Estimates for ideal, clean interfaces

ML-estimated r²SCAN+rVV10 predicts that R-3c Ti2O3(0001) on C2/c Pd5B2(201) has a work of separation of 2.63 J/m².

ML-estimated r²SCAN+rVV10 gives the Na(110)/B-terminated aluminium diboride-structured YB₂(0001) interface (remark: this method has passed no lab check, and failed one on pairs that react) a work of separation of 2.47 J/m².

ML-estimated r²SCAN+rVV10 gives the Pd(111)/FeB-structured ZrSi(111) interface (remark: this method has passed no lab check, and failed one on pairs that react) a work of separation of 4.06 J/m².

ML-estimated r²SCAN+rVV10 gives tetragonal CoPt(100) on top of cubic Ba₃SnO(100) a work of separation of 2.43 J/m².